# Properties predicted by machine learning for possibly hypothetical materials (not calculations)

ML-r2SCAN+rVV10 run on Au(111)/ZrSi(210) (remark: this method failed a lab check) finished: work of separation (WoS) = 2.57 J/m2
ML-r2SCAN+rVV10 run on Cu(111)/BeO(11−20) (remark: this method failed a lab check) finished: work of separation (WoS) = 0.64 J/m2
ML-r2SCAN+rVV10 run on Au(001)/BaWO4(101) (remark: this method failed a lab check) finished: work of separation (WoS) = 0.48 J/m2
ML-r2SCAN+rVV10 run on Cu3Au(111)/MgAl2O4(001) (remark: this method failed a lab check) finished: work of separation (WoS) = 0.71 J/m2